Estimates from a network trained on simulations for materials that may not exist.

We ran ML-r2SCAN meta-GGA on La4Mg3Ga [P4/mmm] (remark: probably metallic, and in good metals electrons carry most of the heat) and found that its minimum lattice thermal conductivity is 0.45 W/(m·K). We ran ML-r²SCAN shifted to the HSE06 gap on monoclinic Ba5RaO6 [C2/m] and found that its n∞ is 1.9. We ran ML-r2SCAN meta-GGA on orthorhombic La4Ir3Cu [Pmm2] and found that its average sound velocity is 1.6 km/s. When tetragonal Cs2TiBr5Cl [I4mm] is calculated with ML-r²SCAN+rVV10 shifted to the HSE06 gap, the birefringence at 589 nm is 0.05.